Q: What does ML-r2SCAN+rVV10 with HSE06 band edges give for the NbRuSb (110) [F-43m]/CuInTe2 (001) [I-42d] heterojunction?
A: The valence-band edge of NbRuSb above that of CuInTe2 is -0.2 eV.

Task: estimate the ML-r2SCAN+rVV10 result for Ra2Hf6Ti3N14 [Cm].
Answer: modulus of rigidity 72 GPa

Task: estimate the ML-r2SCAN meta-GGA result for the Fe/InP (001) contact.
Answer: interface energy per unit area 2.5 J m-2

Q: What does ML-r2SCAN, quasi-harmonic to first order give for trigonal S2FeC3 [P-3m1]?
A: The direction-averaged linear expansion coefficient αL(300 K) computed with the r2SCAN functional is 11 ×10⁻⁶ K⁻¹.

Task: estimate the ML model of the study of a defect (r2SCAN+rVV10, against HSE06's band edges) result for the As_S defect in trigonal MoSeS (molybdenum sulfide selenide) [P-3m1] (remark: further charges may be stable).
Answer: energy of formation of the defect with the Fermi energy at the gap centre, in the growth limit that favours it 0.3 eV

Q: What does ML-HSEsol give for the v_O^{0} defect in orthorhombic Cs2TiO3 (cesium metatitanate) [Cmc21] (O-rich)?
A: The defect formation enthalpy ΔHf is 5.8 eV.

Task: estimate the ML-r2SCAN meta-GGA result for CsTlO2 [R-3m] (remark: without LO-TO splitting).
Answer: highest Γ-point phonon frequency 420 cm⁻¹

Task: estimate the ML-DD-r2SCANH with spin-orbit coupling result for Li2BeO2 [P2].
Answer: predicted Eg 9.6 eV

Q: What does ML-HSE06 hybrid DFT give for monoclinic VCuY2O6(010) surface [P21/c] (from the bulk band edges)?
A: The ionization energy is 5.7 eV.

Q: What does ML-r2SCAN meta-GGA give for the PdCoO2/BP (110) contact?
A: The interface energy per unit area is -1.4 J m-2.

Task: estimate the ML-HSE06 + SOC result for the interface of In0.5Ga0.5P with In0.125Al0.3125Ga0.5625As0.625P0.375, coherently strained to (110)-oriented GaAs (remark: this method failed a lab check).
Answer: conduction-band edge of In0.125Al0.3125Ga0.5625As0.625P0.375 above that of In0.5Ga0.5P 0.2 eV

Q: What does ML-r2SCANh give for orthorhombic ZnBeB4 [P212121]?
A: The total (electronic + ionic) dielectric constant is 19.

Q: What does ML-HSE06 hybrid DFT give for ErV2O6 [C2/m] (remark: 4f levels left out)?
A: The predicted Eg is 2.6 eV.

Q: What does ML-r2SCAN with hybrid band edges give for the interface between Mg2Ta2O7 and 3C-SiC (remark: a learned potential made the glass; this method failed a lab check)?
A: The conduction-band offset ΔEc (Mg2Ta2O7 relative to 3C-SiC) is 2.2 eV.

Task: estimate the ML-r2SCAN+U result for trigonal UCa2NaO6 [P-3m1].
Answer: predicted Eg 1.9 eV

Task: estimate the ML-r2SCAN meta-GGA result for monoclinic AuRhFeAlTiRb(132) surface [C2/c].
Answer: E_surf 0.7 J m-2

Task: estimate the ML-HSE06 hybrid DFT result for monoclinic Fe5MgO9 [P21/c].
Answer: high-frequency relative permittivity 6.5

Q: What does ML-r2SCAN with HSE06 band edges give for the C_Sb defect in cubic PtTmSb [F-43m] (remark: further charges may be stable; 4f levels left out)?
A: The charge-state transition level (−/0) referenced to the VBM is 0.0 eV.

Q: What does ML-r2SCAN meta-GGA give for rhombohedral Sn2Ge [R32]?
A: The formation enthalpy is 0.1 eV/atom.

Q: What does ML-r2SCAN meta-GGA give for amorphous S oxynitride with 23% N (remark: a learned potential made the glass)?
A: The predicted gap with tail states is 3.1 eV.

Q: What does ML-r2SCAN+rVV10 give for monolayer antimonene in contact with VTe2?
A: The rigid work of separation is 0.2 J m-2.

Q: What does ML-HSE06 + SOC give for AlAs0.5625Sb0.4375/In0.3125Al0.4375Ga0.25As on InP(110) (remark: this method failed a lab check)?
A: The conduction-band edge of In0.3125Al0.4375Ga0.25As above that of AlAs0.5625Sb0.4375 is -0.5 eV.

Q: What does ML-HSE06 hybrid DFT give for hexagonal Rh2Ce2La2SeO [P-6]?
A: The predicted Eg is 0.0 eV.

Task: estimate the ML-r2SCAN+rVV10 result for monolayer GaTe on Sb(01-12).
Answer: rigid work of separation 0.3 J m-2